Learned estimates of DFT results for known or invented materials

Within ML-r²SCAN, a VSi2/AlGaN2(0001) Schottky contact is found to have an interface energy of 1.90 J/m².
Within ML-r²SCAN, LaGa2 on GaSb(001) is found to have an interface energy of 0.18 J/m².
Within ML-r²SCAN, a PdH/Si(111) Schottky contact, with Ag segregation is found to have an interface energy of -0.55 J/m².
VRh3 on ZnSe(001) was studied in ML-r²SCAN, where its interface energy equals 1.06 J/m².
a NiSi2/Cd2SeTe(110) Schottky contact was studied in ML-r²SCAN, where its interface energy equals 1.03 J/m².
a GdSi/Cd2SeTe(001) Schottky contact was studied in ML-r²SCAN, where its interface energy equals -0.63 J/m².
a NiZn/4H-SiC(0001) Schottky contact was studied in ML-r²SCAN, where its interface energy equals 1.35 J/m².
Within ML-r²SCAN, Sc5Si3 on diamond(001) is found to have an interface energy of 3.29 J/m².